A fitted model's guesses for known or invented materials.

Task: estimate the ML-r2SCAN+rVV10 result for SrPdAs (space group P63/mmc).
Answer: imaginary part of the interband dielectric function at 0.5 eV 3.64

Q: What does ML-DFT-r2SCAN give for Sr₄VBi₅Te₆O₈ (space group C2/m) (at 300 K)?
A: The specific-heat-weighted anharmonic phonon linewidth in percent of frequency is 4.96.

Q: What does ML-DFT-r2SCAN give for Y2Ir2O7 (space group P21)?
A: The absolute value of the hydrostatic piezoelectric modulus dh is 1.51 pC/N.

Q: What does ML-DFT-r2SCAN give for Zn₄Ir₃ (space group Immm)?
A: The mean imaginary part of the interband dielectric function from 800 to 2500 nm is 32.7.

Q: What does ML-r2SCAN+rVV10 give for LiCaI3 (space group P-6)?
A: The in-plane (ab) electron effective mass is 1.13 m0.

Q: What does ML-DFT-r2SCAN give for ScOsH5 (space group Cmcm)?
A: The Frohlich coupling strength for holes is 1.40.

Task: estimate the ML-DFT-r2SCAN result for Si₄N₄O (space group P-3m1).
Answer: E_coh per atom 6.01 eV atom⁻¹

Task: estimate the ML-DFT-r2SCAN result for TiNiPd₂ (space group P4/mmm).
Answer: μ_0M_s 0.021 T